## Ge3As2S6 in R-3m
ML-HSE06 results
estimated min. direct gap (incl. SOC): 0.7 eV

## CdPbRb2F6 in Fm-3m
ML-HSE06 results
estimated min. direct gap (incl. SOC): 5.4 eV

## Li3MoPW2O9 in R3
ML-GW (G₀W₀@r²SCAN) results
estimated min. direct gap (incl. SOC): 2.9 eV

## PtZnCl6 in P-31c
ML-r²SCAN+rVV10 results
estimated min. direct gap (incl. SOC): 2.2 eV

## Tl3NbSe2S2 in P-3m1
ML-HSE06 results
estimated min. direct gap (incl. SOC): 1.8 eV

## GdLu2Al5O12 in Fd-3m
ML-r2SCAN results
estimated min. direct gap (incl. SOC): 4.7 eV

## SnAlAsO4 in P2_1/c
ML-r²SCAN+rVV10 results
estimated min. direct gap (incl. SOC): 2.7 eV

## Ag3TaO3S in R3m
ML-HSE06 results
estimated min. direct gap (incl. SOC): 2.4 eV

## ordered Ba3Sb1.5P0.5 in Pc
ML-r²SCAN+rVV10 results
estimated min. direct gap (incl. SOC): 1.0 eV

## Nb2MgSr3O9 in P-3m1
ML-HSE06 results
estimated min. direct gap (incl. SOC): 4.4 eV

## ordered BaTe0.5S0.5 in R3c
ML-GW (G₀W₀@r²SCAN) results
estimated min. direct gap (incl. SOC): 3.3 eV

## YTaO4 in I41/a
ML-GW (G₀W₀@r²SCAN) results
estimated min. direct gap (incl. SOC): 6.9 eV